ML-DFT-r2SCAN predicts that SrCu(PO₄)F [P2₁2₁2₁] (T/K = 300) has a median phonon lifetime (heat-carrying modes) of 4.8 ps.
ML-r2SCAN+rVV10 predicts that In3TeS3 [P2/m] (at 300 K) has a median phonon lifetime (heat-carrying modes) of 11.1 ps.
ML-DFT-r2SCAN gives AcPrBe2SiO7 [C2/c] (at 300 K) a median phonon lifetime (heat-carrying modes) of 13.1 ps.
ML-DFT-r2SCAN gives SrMgP₃O₂N₅ [P2₁/c] (T/K = 300) a median phonon lifetime (heat-carrying modes) of 11.1 ps.
ML-DFT-r2SCAN gives LiBa₂AsO [P2₁/m] (T/K = 300) a median phonon lifetime (heat-carrying modes) of 9.1 ps.
ML-r2SCAN+rVV10 gives cesium tetrabromocadmate [P2₁/c] (T/K = 300) a median phonon lifetime (heat-carrying modes) of 4.3 ps.
ML-r2SCAN+U predicts that ZnMn₂F₆ [P-31m] (T/K = 300) has a median phonon lifetime (heat-carrying modes) of 4.5 ps.
ML-r2SCAN+rVV10 predicts that Rb₇TlTe₄ [R-3m] (T/K = 300) has a median phonon lifetime (heat-carrying modes) of 8.2 ps.
ML-DFT-r2SCAN predicts that La₃B₅Te₃W₂O₁₅ [P-1] (T/K = 300) has a median phonon lifetime (heat-carrying modes) of 11.1 ps.
ML-DFT-r2SCAN gives SrAl₂P₂ [R-3] (T/K = 300) a median phonon lifetime (heat-carrying modes) of 18.0 ps.
ML-DFT-r2SCAN predicts that KSb(AsO4)2 [R-3] (at 300 K) has a median phonon lifetime (heat-carrying modes) of 2.72 ps.
ML-r2SCAN+U+rVV10 gives MnSn₅Br₁₂ [C2/m] (T/K = 300) a median phonon lifetime (heat-carrying modes) of 5.3 ps.
ML-DFT-r2SCAN predicts that MgBe₇O₈ [P3m1] (T/K = 300) has a median phonon lifetime (heat-carrying modes) of 13.8 ps.
ML-r2SCAN+rVV10 predicts that Al₅As₃S₃ [Pmc2₁] (T/K = 300) has a median phonon lifetime (heat-carrying modes) of 62 ps.
ML-r2SCAN+U gives CdK₂F₆ [P-1] (T/K = 300) a median phonon lifetime (heat-carrying modes) of 2.88 ps.
ML-DFT-r2SCAN gives Sr8Mg9Ga2GeO22 [P-1] (at 300 K) a median phonon lifetime (heat-carrying modes) of 6.9 ps.